{"compound": "amorphous Si31As18Te51", "method": "ML-r²SCAN+D3", "remark": "a learned potential made the glass", "ΔE_form [eV atom⁻¹]": 0.0}
{"compound": "melt-quenched amorphous SiTaON (18.6 at.% Si, 13.4 at.% Ta, 62.6 at.% O and 5.4 at.% N)", "method": "ML-r2SCAN", "remark": "a learned potential made the glass", "ΔE_form [eV atom⁻¹]": -2.7}
{"compound": "amorphous Te12Si16Se72", "method": "ML-r²SCAN+D3", "remark": "a learned potential made the glass", "ΔE_form [eV atom⁻¹]": -0.2}
{"compound": "melt-quenched amorphous SiAlON (23.4 at.% Si, 16.3 at.% Al, 38.6 at.% O and 21.7 at.% N)", "method": "ML-r2SCAN", "remark": "a learned potential made the glass", "ΔE_form [eV atom⁻¹]": -2.2}